Machine-learning estimates, not calculations

ML-predicted r2SCAN+rVV10 predicts that YbSi₂(112̄0) (P6/mmm)/LuPd(110) (Pm3̄m) has a work of separation of 2.01 J/m². ML-predicted r2SCAN+rVV10 predicts that Fm-3m Rh(111) on Cmcm YGe(111) has a work of separation of 3.64 J/m². ML-predicted r2SCAN+rVV10 gives the NiAl(110)/GaN(101̄0) interface (remark: this method failed its lab check) a work of separation of 1.88 J/m². ML-predicted r2SCAN+rVV10 gives the Pd(001)/HfSi₂(101) interface (remark: this method has passed no lab check, and failed one on pairs that react) a work of separation of 4.41 J/m². ML-predicted r2SCAN+rVV10 predicts that the Zn(0001)/Mg-terminated MgB₂(0001) interface (remark: this method has passed no lab check, and failed one on pairs that react) has a work of separation of 1.78 J/m². ML-predicted r2SCAN+rVV10 predicts that V₃S(101) (I4̄2m)/MgF₂(110) (P4₂/mnm) (remark: this method failed a lab check: work of separation) has a work of separation of 0.85 J/m². ML-predicted r2SCAN+rVV10 gives LaNbO₄(010) (C2/c)/GaN(110) (F4̄3m) a work of separation of 1.33 J/m². ML-predicted r2SCAN+rVV10 gives Cr₅B₃(101) (I4/mcm)/Pb₂ZrTiO₆(100) (I4mm) [perovskite (110)] (remark: this method failed a lab check: work of separation) a work of separation of 2.98 J/m². ML-predicted r2SCAN+rVV10 gives Pm-3m ZrRu(110) on P-31m Ta2N(0001) a work of separation of 4.68 J/m². ML-predicted r2SCAN+rVV10 predicts that Pnma SrNbO3(100) on R-3m Ba2NF(10-14) (remark: this method failed a lab check: work of separation) has a work of separation of 1.57 J/m². ML-predicted r2SCAN+rVV10 predicts that La(0001) (P6₃/mmc)/YbIn(110) (Pm3̄m) has a work of separation of 1.82 J/m². ML-predicted r2SCAN+rVV10 gives Pnma HfSi(210) on P-3m1 Ti2O(01-11) a work of separation of 2.71 J/m². ML-predicted r2SCAN+rVV10 gives HfH₂(112) (I4/mmm)/YOF(0001) (R3̄m) (remark: this method failed a lab check: work of separation) a work of separation of 1.2 J/m². ML-predicted r2SCAN+rVV10 predicts that RbTbSe₂(112̄0) (R3̄m)/LaOF(001) (P4/nmm) has a work of separation of 0.98 J/m². ML-predicted r2SCAN+rVV10 predicts that I4/mmm MoSi2(101) on C2/m As2Te3(100) (remark: this method failed a lab check: work of separation) has a work of separation of 1.34 J/m². ML-predicted r2SCAN+rVV10 gives Pt(110) (Fm3̄m)/Rb₂HgO₂(101) (I4/mmm) (remark: this method failed a lab check: work of separation) a work of separation of 1.19 J/m². ML-predicted r2SCAN+rVV10 predicts that R-3m PdCoO2(0001) on Fd-3m Bi2Ir2O7(111) has a work of separation of 3.11 J/m². ML-predicted r2SCAN+rVV10 gives Co(0001) (P6₃/mmc)/MoO₂(100) (P4₂/mnm) a work of separation of 1.75 J/m². ML-predicted r2SCAN+rVV10 gives Fm-3m Pt(110) on P63/mmc LiNbO2(0001) (remark: this method failed a lab check: work of separation) a work of separation of 1.47 J/m². ML-predicted r2SCAN+rVV10 gives Mg(0001) (P6₃/mmc)/MnTiO₃(011̄2) (R3̄) (remark: this method failed a lab check: work of separation) a work of separation of 1.22 J/m². ML-predicted r2SCAN+rVV10 gives MgF₂(110) (P4₂/mnm)/CdGeAs₂(101) (I4̄2d) a work of separation of 0.41 J/m². ML-predicted r2SCAN+rVV10 predicts that F-43m CdS(110) on P-3m1 CaCd2Sb2(0001) has a work of separation of 0.64 J/m². ML-predicted r2SCAN+rVV10 gives SrHg(110) (Pm3̄m)/Ti₅Se₄(100) (I4/m) a work of separation of 1.01 J/m². ML-predicted r2SCAN+rVV10 gives Bi₂MgO₆(110) (P4₂/mnm)/Ca₂SnO₄(101) (Pbam) a work of separation of 1.66 J/m².